Machine-learning estimates, not calculations

With ML-HSE06, we obtain for K in an interstitial position complexed with a Zr-for-Hf substitution (K(i)–Zr(Hf)) in ferroelectric orthorhombic hafnium(IV) oxide a pair binding energy ((Zr(Hf)–K(i))′ formed from Zr(Hf)^{×} + K(i)′, isolated defects minus complex) of 0.36 eV.